ML estimates (not first-principles results)

[ML-r2SCAN] monoclinic Co5Sn15As6P9 (P21, monoclinic): phonon free energy at 200 K = 13 meV per atom
[ML-r²SCAN+U+rVV10] CsMgBr3 (Pnma): phonon free energy at 200 K = -20 meV per atom
[ML-r2SCAN] monoclinic SrSc4Si5O17 (P21/m, monoclinic): phonon free energy at 200 K = 81 meV per atom
[ML-r²SCAN+U] Sr2MnO6 (C2/c): phonon free energy at 200 K = 47 meV per atom